crystal & space group & system & theory & work function φ [eV] \\
\hline
V2NbC2N & P63/mmc & (10-18) surface & ML-r2SCAN & 3.90 \\
Os3 Si1 Sr1 Tc1 W5 & P-3m1 & (0001) facet & ML-PBEsol & 2.37 \\
Sc3SiS2 & C2/m & (10-1) surface & ML-r2SCAN & 3.45 \\
Au6 Hf1 Y5 & Immm & (011) facet & ML-r2SCAN & 3.19 \\